Mg₂Si₁₀Ni₃O₂₅ (space group P1̄); ML-r2SCAN+U; mh*: 18 m0
C₁₈H₁₂N₂O₄Sr (space group P1̄); ML-r2SCAN+rVV10; mh*: 11 m0
MgCd₂Zn₂S₅ (space group I4̄m2); ML-r2SCAN+rVV10; mh*: 1.0 m0
AgGa(SO₄)₂ (space group C2/m); ML-r²SCAN; mh*: 6 m0